Estimates, from a fitted model

Columns: ML-estimated elastic constant C12 [GPa]; ML-estimated heat of formation [eV per atom]
Li0.95Cs0.05Br = 17.1 -1.84
Au5GaB2 = 118 0.08
Cu3Te7 = 32.7 -0.07
La2Zr2Se7 = 46.6 -1.88
K3NdO9Te2 = 48.3 -2.06
Mn2O = 82 -1.16
N1.75O0.25 (P63/mmc) = 7.9 0.57
RbGd6ReSn6O25 = 111 -2.75